Estimated by a model fitted to DFT

Crystal & Functional & Work of separation [J/m²] \\
\hline
Si$_{3}$Ge(110) (P$\bar{4}$m2) [diamond structure (100)] with a Cu$_{3}$TaSe$_{4}$(100) (P$\bar{4}$3m) overlayer & surrogate r2SCAN+rVV10 & 1 \\